Estimated by a model fitted to DFT

surrogate HSE06 hybrid DFT predicts that C on Hf's site next to Fe on Hf's site in monoclinic HfO2 (P21/c) (remark: shallow levels aren't counted) has a double donor level (2+/+) above E_v of 0.58 eV.
estimated HSE06 hybrid DFT predicts that a defect pair of a substitutional Mg impurity at the Si site and an interstitial F atom in 4H-carborundum (P6₃mc) (remark: shallow levels aren't counted) has an acceptor level (0/−) above E_v of 1 eV.
ML-HSE06 hybrid DFT predicts that a defect pair of a substitutional Ti impurity at the Al site and an interstitial Na atom in α-aluminum(III) oxide (R3̄c) (remark: shallow levels aren't counted) has a donor level (+/0) above E_v of 5.46 eV.